Predictions of a model fitted to DFT for possibly hypothetical materials (not first-principles results)

- calcium(111) coating on B-terminated zirconium diboride (0001) (aluminium diboride structure): ML-r2SCAN+rVV10 (remark: this method failed a lab check) work of adhesion Wad (at most 2γ_metal) 1.14 J m⁻²
- palladium magnesium tin sulfide (Pd2MgSnS4) in P-1: ML-HSE06 estimated band gap with SOC 0.39 eV
- magnesium thioaluminate in I-42m: ML-r2SCAN+rVV10 phonon contribution to the Helmholtz free energy (T = 1000 K) -271 meV atom⁻¹
- C7H3F3O2 in P21/c: ML-r2SCAN+rVV10 electron density-of-states effective mass 6.1 m0
- Pt-Li-Rh compound Pt8LiRh2 in C2/m: ML-r2SCAN resistivity scaling figure of merit ρλ for the best axis 8.2 ×10⁻¹⁶ Ω m²
- CoSbP in Pbca: ML-r2SCAN cohesive energy (E_coh) 3.85 eV per atom
- copper titanium tin oxide (Cu2Ti2SnO8) in C2/m, calculated at 300 K: ML-r2SCAN+U 90% quantile of the κL-weighted phonon frequency distribution 201 cm^-1
- Ti3In10Ga3H9O30 in P2: ML-r2SCAN shifted to the HSE06 gap optical birefringence at 589 nm 0.036
- Zr-Zn-Au compound ZrZnAu in P-6m2: ML-r2SCAN mean imaginary dielectric constant ε₂ due to interband transitions at wavelengths of 800 to 2500 nm 27.5
- strontium phosphide in P213: ML-r2SCAN r2SCAN band gap before spin-orbit correction 1.61 eV
- HAsO3 in P1: ML-r2SCAN+rVV10 shifted to the HSE06 gap Abbe number Vd 51.4
- La2TiTl12Ni4O27 in P21/c: ML-r2SCAN+U Debye temperature ΘD based on the mean phonon frequency ⟨ω⟩ 543 K
- P42/mnm MoO2(001) on Pmn21 Cu2HgSiS4(010): ML-r2SCAN+rVV10 interface dipole potential -0.38 eV
- cobalt molybdenum ruthenium oxide (Co4Mo3Ru3O16) in C2/m: ML-r2SCAN+U Weiss temperature -114 K
- strontium indium selenide (Sr2In2Se5) in P-3m1: ML-r2SCAN+rVV10 estimated derivative of the band gap with respect to ln V -1.69 eV
- CaBiSe2F in P4/nmm: ML-HSE06+D3 total magnetic moment per atom 0.000 μB per atom
- YBiSiO5 in Pbca: ML-r2SCAN + spin-orbit coupling SOC-induced valence-band spin splitting 0.00 meV
- ZnxMg1−xSe (x = 0.4375)/InxAl1−xAs (x = 0.1875) interface, (001) orientation, at the in-plane lattice constant of In0.4375Al0.5625As: ML-HSE06 + spin-orbit coupling estimated band gap of the first layer 2.82 eV
- TaCrB2 in Amm2: ML-r2SCAN imaginary part of the dielectric constant due to interband transitions at 1.25 eV 26.9
- Ca-Mg-Zn-Au compound Ca8Mg6Zn3Au2 in Cm: ML-r2SCAN real permittivity ε′ at 633 nm -12.7
- TiRh4Zn2Ga in P4/mmm: ML-r2SCAN imaginary part of the dielectric constant due to interband transitions at 2 eV 22.7
- dysprosium palladium antimonide (DyPd4Sb) in F-43m: ML-r2SCAN real permittivity ε′ at 633 nm 4.5
- Si16H22S10Pb2 in P21/m: ML-r2SCAN + spin-orbit coupling SOC-induced valence-band spin splitting 0.00 meV
- K3Na2Ba3Al4O2(BO3)6F in P-62c: ML-r2SCAN + spin-orbit coupling SOC-induced valence-band spin splitting 0.01 meV
- copper iron vanadium oxide (CuFeV2O7) in P-1, (001) face, from the bulk band edges: ML-r2SCAN+U EA 5.48 eV
- calcium gold antimonide (Ca2AuSb5) in P21/m: ML-r2SCAN T_lum (film thickness 10 nm) 24.1 %
- Ca-La-Ru compound CaLa4Ru2 in P21/m: ML-r2SCAN resistivity scaling figure of merit ρλ for the best axis 32.8 ×10⁻¹⁶ Ω m²
- silver gold telluride (AgAuTe2) in Immm: ML-r2SCAN energy of the lowest plasmon mode 13.2 eV
- Pb3Ge2Se6 in R-3c, Zn interstitial (Zn_{i}): ML-r2SCAN, against HSE06's band edges deepest defect energy level (above the VBM or below the CBM, whichever is closer) 0.296 eV
- manganese antimonide (Mn3Sb2) in R-3m: ML-r2SCAN largest sphere-integrated spin magnetic moment 3.86 μB
- potassium sulfide in P21/c: ML-r2SCAN+rVV10 shifted to the HSE06 gap static refractive index n(0) 1.79
- YFe2Sb2B in P4/mmm: ML-r2SCAN R at λ = 633 nm 48.0 %